Q: What does ML-r2SCAN give for amorphous Si72Ta28 oxynitride with 36% N (remark: a learned potential made the glass)?
A: The E_form is -2.13 eV/atom.

Q: What does ML-r2SCAN give for the W–InGaP2 (001) interface?
A: The interfacial energy is 1.40 J m-2.

Q: What does ML-r2SCAN+D3 give for amorphous Si11Te89 (remark: a learned potential made the glass)?
A: The E_form is 0.09 eV/atom.

Q: What does ML-r2SCAN+rVV10 give for rhombohedral potassium rubidium silver sulfide (K2RbAgS2) [R-3, no. 148]?
A: The conduction-band effective mass is 0.43 m₀.